ML-DFT (r2SCAN) predicts that non-crystalline Sr12.2Si10.9La10.1Mg8.8O58 (remark: a learned potential made the glass) has an estimated Eg including tail states of 4.04 eV.
ML-DFT (r2SCAN) gives a neutral vacancy on the nitrogen sublattice (V(N)) in C7H4IN [P21/c, No. 14] (N-rich) an energy of formation of 2.07 eV.
ML-hybrid DFT (HSE06) predicts that the (100) surface of Yb2(N2O4)(HPO3)2·4H2O [P-1] (from the bulk band edges) has an IP of 8.59 eV.
ML-HSE06+SOC gives the interface of In0.8125Ga0.1875As0.6875P0.3125 with In0.4375Ga0.5625As0.3125Sb0.6875, strained to InP (110) (remark: this method failed a lab check) a band offset CBM(In0.4375Ga0.5625As0.3125Sb0.6875) − CBM(In0.8125Ga0.1875As0.6875P0.3125) of 0.40 eV.
ML-hybrid DFT (HSE06) gives SrTi(LaO3)2 [R-3, No. 148] a high-frequency dielectric constant of 4.24.
ML-DFT (r2SCAN) predicts that a stack with a mixed oxide of germanium (75%) and promethium (25%) between amorphous SiO2 and amorphous HfO2 (remark: a learned potential made the glass; this method failed a lab check; the HfO2 is largely crystalline) has a threshold voltage shift ΔVth of -0.183 V.
ML-DFT (r2SCAN) gives the a-HfO2–crystalline Bi3NbC4 interface (remark: a learned potential made the glass) a work of separation W_sep without relaxation of 0.83 J m-2.
ML-HSE06+SOC gives the interface of In0.5625Ga0.4375As0.5P0.5 with InAlAs (75% In), strained to GaAs (001) (remark: this method failed a lab check) a band offset CBM(In0.75Al0.25As) − CBM(In0.5625Ga0.4375As0.5P0.5) of -0.08 eV.
ML-RPBE gives the (11-20) face of gallium antimonide (GaSb) [P63mc, No. 186] a H adsorption energy (RPBE) of 0.74 eV.
ML-r2SCAN+U and PBEsol+U gives Nb3Ag14RhS10O6 [P-1] a total (electronic + ionic) dielectric constant of 15.6.
ML-DFT (r2SCAN) gives Y2TiCuNiSnGe [Pmmm] a rigidity modulus of 55 GPa.
ML-r2SCAN+rVV10 gives non-crystalline W6NH3 (2.172 g/cc) (remark: a learned potential made the glass) a formation energy E_f of 0.29 eV/atom.
ML-r2SCAN+rVV10 gives Pnma YCuS2(001) on F-43m GaSb(110) (remark: this method failed a lab check) a work of separation W_sep of 0.38 J m-2.
ML-r2SCAN+U and HSE06 predicts that Mn2Lu4Si5O18 [Cccm] has a high-frequency dielectric constant of 2.98.
ML-DFT (r2SCAN) predicts that a stack with a mixed oxide of calcium (50%) and ytterbium (50%) between amorphous SiO2 and amorphous HfO2 (remark: a learned potential made the glass; this method failed a lab check; the HfO2 is largely crystalline) has a threshold voltage shift ΔVth of -0.602 V.
ML-r2SCAN+rVV10 gives bilayer TiGeTe4 (remark: this method failed a lab check) an ideal work of separation of 0.352 J m-2.
ML-DFT (r2SCAN) gives amorphous Sr78As22 oxide (remark: a learned potential made the glass) an energy of formation of -2.75 eV/atom.
ML-r2SCAN+rVV10 with HSE06 band edges gives W on Nb's site in Cu6NbVTe8 [P-42m] (in the growth that favours it most) (remark: further charges may be stable) an E_form (EF at midgap) of 0.26 eV.
ML-DFT (PBEsol) gives the TiMoC2 (001) surface [Pnma, No. 62] an E_vac − EF of 4.64 eV.
ML-r2SCAN+rVV10 with HSE06 band edges predicts that N on Se's site in InSe [C2/m] (remark: further charges may be stable) has a (+1/0) thermodynamic transition level above the valence band edge of 0.09 eV.
an ML model of a dielectric-dependent hybrid+SOC predicts that the interface of NaNbO3 with Ba0.5Sr0.5TiO3, strained to BiScO3 (001) (remark: this method failed a lab check) has a band offset VBM(NaNbO3) − VBM(Ba0.5Sr0.5TiO3) of -0.11 eV.
ML-DFT (r2SCAN) gives the BaAl13 (100) surface [Fm-3c, No. 226] an E_vac − EF of 3.69 eV.
an ML model of a dielectric-dependent hybrid+SOC gives the interface of PbTi0.5Ge0.5O3 with K0.5Na0.5TaO3, strained to K0.5Na0.5Ta0.5Nb0.5O3 (001) (remark: this method failed a lab check) a band offset CBM(K0.5Na0.5TaO3) − CBM(PbTi0.5Ge0.5O3) of -0.27 eV.
ML-r2SCAN with HSE06 band edges predicts that interstitial N in As3N5 [C2/c] (remark: further charges may be stable) has a (0/−1) thermodynamic transition level above the valence band edge of 1.79 eV.